Surrogate-model predictions

{"compound": "monoclinic indium niobate (110) on top of cubic K3OI(100)", "method": "ML-r2SCAN+rVV10", "work of separation [J/m²]": 1.61}
{"compound": "cubic LaPb3(110) on top of tetragonal protactinium(110)", "method": "ML-r2SCAN+rVV10", "work of separation [J/m²]": 2.03}
{"compound": "rhodium(111)/pentatitanium trisilicide (10−10) (Mn5Si3 structure)", "method": "ML-r2SCAN+rVV10", "remark": "this method has passed no lab check, and failed one on pairs that react", "work of separation [J/m²]": 5.73}
{"compound": "Fd-3m LaRu2(100) on Pnma TiB(101)", "method": "ML-r2SCAN+rVV10", "work of separation [J/m²]": 4.28}
{"compound": "orthorhombic hafnium monosilicide (001) on top of cubic aluminum(111)", "method": "ML-r2SCAN+rVV10", "work of separation [J/m²]": 2.17}
{"compound": "cubic titanium nitride (100) on top of hexagonal magnesium(10-10)", "method": "ML-r2SCAN+rVV10", "work of separation [J/m²]": 1.12}
{"compound": "cubic NiMnSb(110) on top of cubic magnesium stannide (111)", "method": "ML-r2SCAN+rVV10", "remark": "this method failed a lab check: work of separation", "work of separation [J/m²]": 1.2}
{"compound": "tetragonal Ti5Se4(100) on top of cubic cobalt aluminide (111)", "method": "ML-r2SCAN+rVV10", "work of separation [J/m²]": 2.64}
{"compound": "cubic HfRu(111) on top of hexagonal Ti2InN(0001)", "method": "ML-r2SCAN+rVV10", "work of separation [J/m²]": 4.72}
{"compound": "Pm-3n Nb3Au(111) on Fm-3m Cu(111)", "method": "ML-r2SCAN+rVV10", "work of separation [J/m²]": 3.38}
{"compound": "hexagonal manganese arsenide (10-10) on top of cubic lithium bromide (100)", "method": "ML-r2SCAN+rVV10", "remark": "this method failed a lab check: work of separation", "work of separation [J/m²]": 0.37}
{"compound": "cubic HoMg(100) on top of hexagonal molybdenum mononitride (10-10)", "method": "ML-r2SCAN+rVV10", "work of separation [J/m²]": 3.48}
{"compound": "cubic VRh3(100) on top of cubic iridium(100)", "method": "ML-r2SCAN+rVV10", "work of separation [J/m²]": 7.51}
{"compound": "orthorhombic calcium chloride (110) on top of monoclinic niobium pentoxide (100)", "method": "ML-r2SCAN+rVV10", "work of separation [J/m²]": 0.55}
{"compound": "Pb(001) on ZnAl2O4(001) (spinel structure)", "method": "ML-r2SCAN+rVV10", "remark": "this method failed a lab check: a work of adhesion's change between two substrates", "work of separation [J/m²]": 0.41}
{"compound": "cubic zinc telluride (110) on top of monoclinic indium niobate (110)", "method": "ML-r2SCAN+rVV10", "work of separation [J/m²]": 0.55}
{"compound": "monoclinic Ir4Si5(001) on top of trigonal tellurium(10-10)", "method": "ML-r2SCAN+rVV10", "remark": "this method failed a lab check: work of separation", "work of separation [J/m²]": 1.41}
{"compound": "I41/amd Sn(110) on P63/mmc BaAgSb(10-12)", "method": "ML-r2SCAN+rVV10", "remark": "this method failed a lab check: work of separation", "work of separation [J/m²]": 1}
{"compound": "trigonal hafnium ditelluride (0001) on top of cubic sodium chloride (110)", "method": "ML-r2SCAN+rVV10", "remark": "this method failed a lab check: work of separation", "work of separation [J/m²]": 0.21}
{"compound": "hexagonal potassium bismuthide (0001) on top of rhombohedral indium fluoride (0001)", "method": "ML-r2SCAN+rVV10", "work of separation [J/m²]": 1.17}
{"compound": "P63/mmc AuSn(10-10) on P6/mmm TaB2(10-11)", "method": "ML-r2SCAN+rVV10", "work of separation [J/m²]": 1.33}
{"compound": "orthorhombic titanium digermanide (001) on top of tetragonal platinum manganese (110)", "method": "ML-r2SCAN+rVV10", "work of separation [J/m²]": 3.2}
{"compound": "cubic triiron silicide (110) on top of tetragonal silver indium sulfide (110)", "method": "ML-r2SCAN+rVV10", "remark": "this method failed a lab check: work of separation", "work of separation [J/m²]": 2.14}
{"compound": "nickel(001)/cobalt monosilicide (001) (FeSi structure)", "method": "ML-r2SCAN+rVV10", "remark": "this method has passed no lab check, and failed one on pairs that react", "work of separation [J/m²]": 4.12}